Estimated by a model fitted to DFT

## diamond cubic Si, Se_Si-Mn_i complex
ML-predicted HSE06 results
binding energy (positive if they attract) (between neutral defects): 1.05 eV

## SiGe, ordered as zinc blende (the real alloy is random), Cr at an interstitial site immediately neighbouring Zr occupying one Si site
ML-predicted HSE06 results
defect-pair binding energy for Zr_Si(0) + Cr_i(+1) → Zr_Si–Cr_i(+1): 0.36 eV

## zinc-blende InP, Be replacing an In atom beside Al replacing an In atom
ML-estimated HSE06 results
charge-neutral pair binding energy: -0.06 eV

## monoclinic HfO2 (P21/c), extra, interstitial Mn atom beside La at a Hf site
ML-estimated HSE06 results
binding energy associated with La_Hf(-1) + Mn_i(-1) → La_Hf–Mn_i(-2): 0.09 eV

## 4H-SiC, Se dopant on a Si site neighboring a vanadium dopant on a Si site
surrogate HSE results
binding energy (positive if they attract) (Se_Si(0) + vanadium_Si(-1) → Se_Si–vanadium_Si(-1)): 0.44 eV

## beta-Si3N4, S at a N site paired with the N vacancy
surrogate HSE06 results
association energy for S_N(0) + v_N(-1) → S_N–v_N(-1): 2.03 eV

## sinoite (Si2N2O), indium atom occupying a silicon site next to a phosphorus atom occupying a nitrogen site
surrogate HSE06 results
binding energy for E_F pinned at the valence band's top: 3.18 eV

## wurtzite AlN, Ti on Al's site next to interstitial C
estimated HSE06 results
charge-conserving binding energy for Ti_Al(0) + C_i(-2) → Ti_Al–C_i(-2): 1.29 eV

## rutile SnO2 (P42/mnm), nearest-neighbour configuration of N on the O sublattice and the C_Sn substitutional defect
ML-estimated HSE06 results
energy lowering upon pairing, C_Sn(0) + N_O(+3) → C_Sn–N_O(+3): 3.28 eV

## diamond (C), B on C's site next to a vacancy of C
ML-predicted HSE06 results
reaction energy gain for B_C(-1) + v_C(+2) → B_C–v_C(+1): 3.79 eV

## zinc-blende ZnS, substitutional Si on the Zn site adjacent to one Be atom in place of a host Zn atom
ML-predicted HSE06 results
Fermi-level-dependent binding energy at the conduction band's bottom: 0.27 eV

## cuprite Cu2O, substitutional germanium on the copper sublattice paired with an oxygen atom occupying a copper site
ML-estimated HSE06 results
binding energy (positive if they attract) (Ge_Cu(0) + O_Cu(-1) → Ge_Cu–O_Cu(-1)): 0.64 eV